Approximate values from a learned model for materials that may not exist (not first-principles results).

[ML-HSE06] Sr3Ac2Sn6Te4Pb2 (P2_1/c): refractive index n = 3.76
[ML-HSE06, on the structure from r2SCAN+U, of the electrons alone, at long wavelengths] WLa2O6 (P4_2/mnm): refractive index n = 2.06
[ML-HSE06] Na2PbO6H6 (R-3): refractive index n = 1.67
[ML-HSE06] HgGeSe3 (C2221): refractive index n = 2.75
[ML-r²SCAN] Rb3AsO4 (rubidium arsenate) (Pmn2_1): refractive index n = 1.577
[ML-r2SCAN and r2SCAN+rVV10] NbLiK2Se4 (Fddd): refractive index n = 2.08
[ML-r²SCAN] GaBa2SbO6 (I4/m): refractive index n = 2.10
[ML-r2SCAN and HSE06] Sr2NiN2 (I4/mmm): refractive index n = 2.35